Neural-network predictions for possibly hypothetical materials.

ML-DFT-r2SCAN run on LiNiP (lithium nickel phosphide) (F-43m, no. 216) finished: density = 4.2 g/cm³